Machine-learning estimates, not calculations

[estimated r2SCAN+rVV10] LuPd(100)/NiSi2(111) interface: interface separation energy = 3.36 J/m²
[estimated r2SCAN+rVV10] Au(110)/trigonal SiO2(10-11) interface (remark: this method failed a lab check: work of separation): interface separation energy = 1.46 J/m²